Machine-learning estimates, not calculations

* monoclinic hafnia (space group No. 14), complex of a Mo-on-Hf substitution and a Sc-on-Hf substitution: ML-HSE06 (remark: shallow levels aren't counted) (2+/1+) double donor level above the valence band 0.14 eV